None of the values below was calculated or measured; each is a machine-learned estimate of what the named method would yield. Some random noise has been added.

Entry for a vacancy of Hf next to Mo on Hf's site in HfO2 (Pca21): surrogate HSE06 association energy (positive means attraction) for neutral defects = 2.7 eV.
Entry for the Li–N complex (Li_Ti–N_i) in anatase (TiO2): surrogate HSE06 binding energy of the complex for neutral pair from neutral constituents (positive = bound) = 2.2 eV.
With exchange and correlation described by surrogate HSE06, the neutral-pair binding energy for the 1NN complex of the Bi-on-S substitution with a single Be atom replacing W in WS2 monolayer is 1.7 eV.
With exchange and correlation described by surrogate HSE06, the binding energy (positive if they attract) (between neutral defects) for a vanadium-on-Al substitution adjacent to a Pt-on-Al substitution in alpha-Al₂O₃ (R3̄c) is 0.56 eV.
With exchange and correlation described by surrogate HSE06, the E_b (isolated defects minus complex) for neutral pair from neutral constituents for the complex formed by W at the Hf position and Ga at the Hf position (WHf–GaHf) in HfO4Si (I4_1/amd, no. 141) is 2.0 eV.
